- Rb2NaAlAs2 [Ibam]: ML-r2SCAN+rVV10 electron band mass 0.20 m_0
- Be2GeS4 [I-4], temperature: 300: ML-r2SCAN r2SCAN-BTE orientationally averaged lattice thermal conductivity at 300 K in the isotopically pure limit 26 W/(m·K)
- CaY5Rh6 (012) surface [Immm]: ML-r2SCAN electron work function 3.1 eV
- Ca3HfTi2N6 [C2/m]: ML-r2SCAN (remark: without LO-TO splitting) highest optical phonon frequency at Γ 667 cm⁻¹
- CuH13C12SN8 [P-1]: ML-r2SCAN+rVV10 valence-band hole effective mass 11 m_0
- La2Ag4IrSn3 [P-4m2]: ML-r2SCAN predicted band-gap energy 0.0 eV
- crystalline WAlC2 on an amorphous HfSiO4 substrate: ML-r2SCAN (remark: a learned potential made the glass; this method failed a lab check) effective metal work function 4.5 eV
- NbIr3 on GaN(10-10): ML-r2SCAN with HSE06 band edges (remark: this method failed a lab check) φ_Bn 1.2 eV